# Learned estimates of DFT results for known or invented materials (not simulated directly)

When Co2(AsO4)(OH) (space group Pnnm) is calculated with ML-r2SCAN+U, the predicted band-gap energy is 2.60 eV. When Ti3Ge7WOsF32 (space group Cm) is calculated with ML-r2SCAN+U+rVV10, the predicted band-gap energy is 1.29 eV. We ran ML-r2SCAN+rVV10 on Cu2Mn4WTe8 (space group P-42m) and found that its predicted band-gap energy is 0.48 eV. We ran ML-DFT (r2SCAN) on MgAl3SnN5 (space group C2/c) and found that its predicted band-gap energy is 2.90 eV. We ran ML-DFT (r2SCAN) on TcB3Mo12Os4 (space group Pnma) and found that its predicted band-gap energy is 0.00 eV. When Sc2SnN (space group P-3m1) is calculated with ML-DFT (r2SCAN), the predicted band-gap energy is 0.00 eV. We ran ML-TASK on Sc3Al3Ru2O12 (space group P1) and found that its predicted band-gap energy is 0.76 eV. When Al4Ge6Te5Se3 (space group P21/m) is calculated with ML-r2SCAN+rVV10, the predicted band-gap energy is 0.50 eV. When Li4Ni3Mn(PO4)4 (space group Pm) is calculated with ML-r2SCAN+U, the predicted band-gap energy is 3.24 eV. When Sn2(SO4)3 (space group P-1) is calculated with ML-DFT (r2SCAN), the predicted band-gap energy is 3.81 eV. When KCaVI6 (space group P312) is calculated with ML-r2SCAN+U+rVV10, the predicted band-gap energy is 0.74 eV. We ran ML-r2SCAN+rVV10 on MgI2 (space group P-3m1) and found that its predicted band-gap energy is 4.01 eV. When Ca2AlRhO6 (space group C2/m) is calculated with ML-DFT (r2SCAN), the predicted band-gap energy is 0.00 eV. When As3Zn (space group P63/mmc) is calculated with ML-DFT (r2SCAN), the predicted band-gap energy is 0.00 eV. We ran ML-DFT (r2SCAN) on K2Ba10Si4O18(O2) (space group P4/m) and found that its predicted band-gap energy is 2.01 eV. When Y5N (space group R-3m) is calculated with ML-DFT (r2SCAN), the predicted band-gap energy is 0.00 eV.